Estimates for ideal, clean interfaces

Crystal	Theory	Remark	Work of separation W_sep [J/m2]
Sr(111)/Ti-terminated Ti2SC(0001) (211 MAX type) interface	ML-predicted r²SCAN+rVV10	this method has passed no lab check, and failed one on pairs that react	1.68
VB(010) (Cmcm)/Rh(110) (Fm-3m)	ML-predicted r²SCAN+rVV10	-	5.43
P63/mmc Co(10-10) on Cmcm HfSi2(021)	ML-predicted r²SCAN+rVV10	-	3.79
LaMg2(110) (Fd-3m)/HfB2(10-11) (P6/mmm)	ML-predicted r²SCAN+rVV10	-	2.79
MoO2(010) (P2_1/c)/PbTiO3(100) (P4mm)	ML-predicted r²SCAN+rVV10	this method failed a lab check: work of separation	1.1
Re(0001)/Li2O(110) (antifluorite type) interface	ML-predicted r²SCAN+rVV10	this method failed a lab check: a work of adhesion's change between two substrates	1.43
TmTl(111) (Pm-3m)/LiGa(111) (Fd-3m)	ML-predicted r²SCAN+rVV10	-	1.55
YIr2(111) (Fd-3m)/TaC(100) (Fm-3m)	ML-predicted r²SCAN+rVV10	-	2.93